Calculated results with some random noise added

approximate DFT-r2SCAN predicts that Se migration by the vacancy mechanism in InP (space group F-43m) (zinc-blende, on P's site, paired with a vacancy of P, charge +2) (remark: The guest and the vacancy have formal charges of one sign, so they may repel, and be kept together only by the definition) has a migration barrier (in all three dimensions) of 2.29 eV.

approximate DFT-HSE06 predicts that a defect pair of a Ti dopant on a Hf site and a F dopant on an O site (TiHf–FO) in monoclinic HfO₂ (space group P2₁/c, No. 14) has a binding energy (positive if they attract) (between neutral defects) of 2.29 eV.

approximate DFT-HSE06 predicts that a defect pair of a F interstitial and a Cl dopant on a C site (Fᵢ–Cl_C) in 4H-SiC has a binding energy (positive if they attract) (Cl_C(+2) + F_i(-1) → Cl_C–F_i(+1)) of 1.78 eV.

approximate DFT-HSE06 predicts that S on As's site next to interstitial H in zinc-blende GaAs (space group F-43m) has a binding energy (positive if they attract) (S_As(+1) + H_i(+1) → S_As–H_i(+2)) of -0.1 eV.

approximate DFT-r2SCAN gives migration of the Mo_W–V_W pair in W a migration barrier (in all three dimensions) of 2.53 eV.

approximate DFT-r2SCAN gives interstitial He (Heᵢ) diffusion in BAs (space group F4̄3m, No. 216) (zinc-blende, charge state 0) a migration barrier (in all three dimensions) of 1.15 eV.

approximate DFT-HSE06 gives Al on Zr's site next to Sr on Hf's site in HfZrO4 (space group Pc) (an ordered alloy) (remark: the host may rearrange around Al_Zr–Sr_Hf(0)) a binding energy (positive if they attract) (Al_Zr(0) + Sr_Hf(0) → Al_Zr–Sr_Hf(0)) of 1.5 eV.

approximate DFT-HSE06 predicts that a defect pair of an Y dopant on an Al site and a Mg dopant on an Al site (YAl–MgAl) in alpha-Al₂O₃ has a binding energy (positive if they attract) (between neutral defects) of 0.34 eV.